Machine-learning estimates, not calculations

Calculations on He migration by the interstitial mechanism in AlAs (F-43m) (zinc-blende, charge 0) with estimated DFT (r2SCAN) yield a migration barrier of 0.85 eV.
Calculations on Y(i) diffusion in cubic zinc monoselenide (F-43m) (zinc-blende, 1+ charge state) with ML-DFT (r2SCAN) yield a migration barrier of 1.21 eV.
Calculations on V(O)-mediated P(O) diffusion in monoclinic aluminum(III) oxide (C2/m) (θ-phase, 1+ charge state) with surrogate DFT (r2SCAN) yield a migration barrier of 2.78 eV.
With ML-DFT (r2SCAN), we obtain for Ta(i) diffusion in cubic scandium sesquioxide (Ia-3) (bixbyite, 2+ charge state) a migration barrier of 2.32 eV.
With ML-DFT (r2SCAN), we obtain for Al(i) diffusion in monoclinic zirconium(IV) oxide (P21/c) (monoclinic, 1+ charge state) a migration barrier of 2.56 eV.
With surrogate hybrid DFT (HSE06), we obtain for Li migration by the vacancy mechanism in SiC (F-43m) (3C, on C's site, paired with a vacancy of C, charge +1) a migration barrier of 4.87 eV.
Calculations on Ru(i) diffusion in cubic germanium (Fd-3m) (diamond-cubic, neutral charge state) with ML-DFT (r2SCAN) yield a migration barrier of 0.67 eV.
With ML-predicted DFT (r2SCAN), we obtain for P(i) diffusion in cubic red copper oxide (Pn-3m) (cuprite, 1- charge state) a migration barrier of 0.76 eV.
Calculations on H migration by the vacancy mechanism in TaN (P-6m2) (WC-type, on N's site, paired with a vacancy of N) with ML-estimated DFT (r2SCAN) yield a migration barrier of 3.09 eV.
Calculations on V(C)-mediated La(C) diffusion in cubic titanium(IV) carbide (Fm-3m) (rock-salt) with surrogate DFT (r2SCAN) yield a migration barrier of 4.99 eV.
Calculations on V(Sn)-mediated Ba(Sn) diffusion in tetragonal tin(IV) oxide (P42/mnm) (rutile, 6- charge state) with estimated DFT (r2SCAN) yield a migration barrier of 3.32 eV.
With ML-estimated DFT (r2SCAN), we obtain for I migration by the vacancy mechanism in Rh (Fm-3m) (fcc, on Rh's site, paired with a vacancy of Rh) a migration barrier of 1.75 eV.